Values estimated by a neural network.

ML-RPBE gives BaNiSn(201) [P213] an adsorption energy of CO by RPBE of -1.68 eV.
ML-RPBE gives Pd9Ta2Y(112) [P4/mmm] an adsorption energy of O by RPBE of -1.35 eV.
ML-r2SCAN predicts that the (11-21) surface of ErAgGe [P-62m] has an adsorption energy of H2O by r2SCAN of -1.21 eV.
ML-r2SCAN gives BFe2W(111) [Cmcm] an adsorption energy of CO by r2SCAN of -2.25 eV.
ML-r2SCAN gives AlAu2Y6(101) [Immm] an adsorption energy of F by r2SCAN of -3.42 eV.
ML-r2SCAN gives As7C18Hf28TaTe7Ti3(103) [I4/mmm] an adsorption energy of O by r2SCAN of -2.00 eV.
an ML model of the study of adsorption in HSE06 (starting from r2SCAN's structures) gives Cu2Ge3MgS6SiZn4(100) [P-1] an adsorption energy of S by HSE06 of -0.20 eV.
an ML model of the study of adsorption in HSE06+D4 (starting from r2SCAN's structures) gives the (103) surface of Ba2BiHfO6 [I4/m] an adsorption energy of H by HSE06+D4 of -1.52 eV.